Rough figures, taken from calculations and perturbed at random.

The approximate r²SCAN result for the migration barrier ΔEm in all three dimensions (upper limit) of migration of the K interstitial in silicon carbide (P63mc, #186, 4H, charge state +1) (remark: r2SCAN's barrier changed by -0.42 eV from the smaller supercell to the larger, so it may not be converged in the cell's size; At the highest saddle the closed shell isn't the lowest electronic state) is 3.30 eV.
With exchange and correlation described by approximate HSE, the Ec − ε(+3/+1) for a defect pair of a Sr-on-Zr substitution and a Cl-on-O substitution in monoclinic zirconium dioxide (P21/c, #14) (remark: Cl_O–Sr_Zr(+1) has rearranged away from the named sites; the host may rearrange around Cl_O–Sr_Zr(+1)) is about 4.86 eV.
Approximate r2SCAN (Ansatz, on a learned potential's structure, coarse mesh) | a Σ3(111) grain boundary in Mo with S in hole 1 and S in hole 3 | E_seg per defect | about -2.07 eV
Density functional theory with approximate r²SCAN puts the free energy of solute segregation to grain boundaries for Ta in the Ag matrix (T = 500 K) at about -0.18 eV.
Note on Sc on Hf's site next to a vacancy of O in HfZrO4 (Pc, an ordered alloy): Eb (energy released on pairing) for (Sc_Hf-V_O)[+2] from Sc_Hf[0] + V_O[+2] with approximate r²SCAN is 0.26 eV.
